Estimates for ideal, clean interfaces

{"compound": "Ag2F(01-11) covered by Ni3P(110)", "method": "ML-r2SCAN+rVV10", "separation work [J/m2]": 1.65}
{"compound": "WN(0001) covered by CoGa3(111)", "method": "ML-r2SCAN+rVV10", "separation work [J/m2]": 4.33}
{"compound": "Mg2GeO4(111) covered by LaB6(111)", "method": "ML-r2SCAN+rVV10", "remark": "this method failed a lab check: work of separation", "separation work [J/m2]": 1.94}
{"compound": "Pt(100) covered by Hf2Ge(211)", "method": "ML-r2SCAN+rVV10", "separation work [J/m2]": 5.67}
{"compound": "LuIr2(100) covered by LiGa(111)", "method": "ML-r2SCAN+rVV10", "separation work [J/m2]": 2.85}
{"compound": "ferroelectric orthorhombic ZrO2(110) covered by InSb(110)", "method": "ML-r2SCAN+rVV10", "separation work [J/m2]": 0.61}
{"compound": "NaRhO2(0001) covered by ZrRu(110)", "method": "ML-r2SCAN+rVV10", "remark": "this method failed a lab check: work of separation", "separation work [J/m2]": 0.91}
{"compound": "Al(001) on YPO4(100) (zircon structure)", "method": "ML-r2SCAN+rVV10", "remark": "this method failed a lab check: a work of adhesion's change between two substrates", "ideal work of separation (W_sep) [J/m2]": 0.77}
{"compound": "N-terminated MoN(11−20) (δ-MoN structure) with an Al(111) overlayer", "method": "ML-r2SCAN+rVV10", "remark": "this method has passed no lab check, and failed one on pairs that react", "ideal work of separation (W_sep) [J/m2]": 2.02}
{"compound": "cubic ZrO2(111) covered by HoTl(100)", "method": "ML-r2SCAN+rVV10", "remark": "this method failed a lab check: work of separation", "separation work [J/m2]": 1.87}
{"compound": "ScB2(0001) covered by ZrTe2(0001)", "method": "ML-r2SCAN+rVV10", "separation work [J/m2]": 1.72}
{"compound": "ferroelectric orthorhombic ZrO2(210) covered by Ca2GeO4(010)", "method": "ML-r2SCAN+rVV10", "separation work [J/m2]": 2.24}
{"compound": "ThSe2(101) covered by WC(10-11)", "method": "ML-r2SCAN+rVV10", "remark": "this method failed a lab check: work of separation", "separation work [J/m2]": 2.18}
{"compound": "Hf(10-11) covered by Ni(111)", "method": "ML-r2SCAN+rVV10", "separation work [J/m2]": 4.7}
{"compound": "Ni(111) on C-ended W2C(110) (ζ-Fe2N structure)", "method": "ML-r2SCAN+rVV10", "remark": "this method has passed no lab check, and failed one on pairs that react", "ideal work of separation (W_sep) [J/m2]": 3.53}
{"compound": "Na4OI2(001) covered by TaRu(101)", "method": "ML-r2SCAN+rVV10", "remark": "this method failed a lab check: work of separation", "separation work [J/m2]": 0.7}
{"compound": "W5Si3(101) covered by NbIr(101)", "method": "ML-r2SCAN+rVV10", "separation work [J/m2]": 4.65}
{"compound": "NbP(001) covered by LaMg(110)", "method": "ML-r2SCAN+rVV10", "separation work [J/m2]": 3.31}
{"compound": "Pt(111) covered by ScSi(111)", "method": "ML-r2SCAN+rVV10", "separation work [J/m2]": 4.43}
{"compound": "Ti2O(0001) covered by Ba3SnO(110)", "method": "ML-r2SCAN+rVV10", "separation work [J/m2]": 1.27}
{"compound": "hexagonal Si3N4(10-10) covered by fcc Co(111)", "method": "ML-r2SCAN+rVV10", "remark": "this method failed a lab check: work of separation", "separation work [J/m2]": 2.43}
{"compound": "CaCd2Sb2(0001) covered by Co2Al9(101)", "method": "ML-r2SCAN+rVV10", "remark": "this method failed a lab check: work of separation", "separation work [J/m2]": 1.53}
{"compound": "YOF(0001) (rhombohedral oxyfluoride structure) with a Ba(110) overlayer", "method": "ML-r2SCAN+rVV10", "remark": "this method failed a lab check: a work of adhesion's change between two substrates", "ideal work of separation (W_sep) [J/m2]": 0.53}
{"compound": "Pm-3m SrTl(110) on P-421c Pd4Se(001)", "method": "ML-r2SCAN+rVV10", "separation work [J/m2]": 2.72}